These calculated values have been blurred a little, so none is exact

diamond cubic Si [Fd-3m], Bi on Si's site next to interstitial C / approximate HSE06 hybrid DFT (remark: the host may rearrange around Bi_Si–C_i(-1)) / binding energy Eb (positive means attraction) for Bi_Si[0] + Cᵢ[-] ⇌ (Bi_Si–Cᵢ)[-]: 1.42 eV
ferroelectric orthorhombic hafnium oxide, Va_O / approximate HSE06 hybrid DFT / (0/-) charge transition level above the VBM: 5.15 eV
wurtzite zinc oxide [P6₃mc, #186], (N_O–Sn_Zn) defect complex / approximate HSE06 hybrid DFT / binding energy Eb (positive means attraction) for Fermi level in the middle of the gap: 2 eV
4H-silicon carbide, vanadium at the Si position neighboring a F interstitial defect / approximate HSE06 hybrid DFT / binding energy Eb (positive means attraction) for vanadium_Si[0] + Fᵢ[-] ⇌ (vanadium_Si–Fᵢ)[-]: 0.38 eV
monoclinic ZrO2 [P21/c], Hf on Zr's site next to Ta on Zr's site / approximate HSE06 hybrid DFT / binding energy Eb (positive means attraction) for Fermi level at the host's own trapped hole's level: 0.08 eV
wurtzite gallium nitride, (Be_Ga–Si_Ga) defect complex / approximate HSE06 hybrid DFT / binding energy Eb (positive means attraction) for neutral pair from neutral constituents: 3.16 eV
alpha-quartz silica [P3₂21, #154], (B_Si–N_O) defect complex / approximate HSE06 hybrid DFT / binding energy Eb (positive means attraction) for neutral pair from neutral constituents: 1.33 eV
HfZrO4 [Pc], Sc on Hf's site next to Sr on Hf's site, an ordered alloy / approximate HSE06 hybrid DFT (remark: the host may rearrange around Sc_Hf–Sr_Hf(+2); the host may rearrange around Sr_Hf(+2)) / binding energy Eb (positive means attraction) for Sc_Hf[0] + Sr_Hf[2+] ⇌ (Sc_Hf–Sr_Hf)[2+]: 0.22 eV
tetragonal zirconium silicate (ZrSiO₄) [I4₁/amd, #141], (P_Si–Y_Zr) defect complex / approximate HSE06 hybrid DFT / binding energy Eb (positive means attraction) for neutral pair from neutral constituents: 6.18 eV
NiSi [Pnma], Nb migration by the vacancy mechanism, orthorhombic, on Ni's site, paired with a vacancy of Ni / approximate r2SCAN meta-GGA / [0 1 0] migration barrier: 1.81 eV
sinoite (disilicon dinitride oxide), (C_N–C_N) defect complex / approximate HSE06 hybrid DFT / binding energy Eb (positive means attraction) for C_N[0] + C_N[0] ⇌ (C_N–C_N)[0]: -0.01 eV
sapphire (alumina), (F_O–Ge_Al) defect complex / approximate HSE06 hybrid DFT / binding energy Eb (positive means attraction) for F_O[+] + Ge_Al[+] ⇌ (F_O–Ge_Al)[2+]: -0.58 eV
cubic magnesium oxide (MgO) [Fm3̄m, #225], Cl–vacancy pair moving on the O sublattice, rock-salt, q = +1 / approximate r2SCAN meta-GGA (remark: At the highest saddle the closed shell isn't the lowest electronic state) / migration barrier for 3D percolation: 4.73 eV
HfSiO4 [I41/amd], La on Hf's site next to a vacancy of O / approximate HSE06 hybrid DFT / binding energy Eb (positive means attraction) for La_Hf[0] + Va_O[2+] ⇌ (La_Hf–Va_O)[2+]: 1.14 eV
C-type yttrium oxide, (Al_Y–Hᵢ) defect complex / approximate HSE06 hybrid DFT / (2+/+) charge transition level above the VBM: 0.59 eV
diamond-cubic Ge [Fd-3m], P on Ge's site next to interstitial H / approximate HSE06 hybrid DFT (remark: at or just beyond a band edge in HSE06) / (2+/0) charge transition level above the VBM: 0.13 eV
cubic gallium phosphide (GaP) [F4̄3m, #216], Se–vacancy pair moving on the P sublattice, zinc-blende, q = -2 / approximate r2SCAN meta-GGA / migration barrier for 3D percolation: 3.19 eV
cubic gold (Au) [Fm3̄m, #225], Ta–vacancy pair moving on the Au sublattice, fcc / approximate r2SCAN meta-GGA / migration barrier for 3D percolation: 1.88 eV
cubic gallium antimonide, (Be_Ga–Va_Sb) defect complex / approximate HSE06 hybrid DFT / (2+/0) charge transition level above the VBM: 0.25 eV
beta-gallium oxide [C2/m, #12], (Al_Ga–Be_Ga) defect complex / approximate HSE06 hybrid DFT / binding energy Eb (positive means attraction) for Al_Ga[0] + Be_Ga[-] ⇌ (Al_Ga–Be_Ga)[-]: -0.17 eV
zinc-blende Si₀.₅Ge₀.₅, (C_Si–P_Ge) defect complex, ordered alloy / approximate HSE06 hybrid DFT (remark: C_Si–P_Ge(-1) can rearrange into a lower defect; C_Si(0) can rearrange into a lower defect) / binding energy Eb (positive means attraction) for C_Si[0] + P_Ge[+] + 2 e⁻ ⇌ (C_Si–P_Ge)[-]: 0.38 eV
wurtzite aluminum nitride [P6₃mc, #186], (Ca_Al–Ge_Al) defect complex / approximate HSE06 hybrid DFT / (2+/+) charge transition level above the VBM: -0.1 eV
hexagonal cobalt (Co) [P6₃/mmc, #194], migration of the O interstitial, hcp / approximate r2SCAN meta-GGA / barrier to migration along the (0 0 1) plane: 1.57 eV
cubic zinc selenide (ZnSe) [F4̄3m, #216], migration of the Ga interstitial, zinc-blende, q = +1 / approximate HSE06 hybrid DFT / migration barrier for 3D percolation: 0.47 eV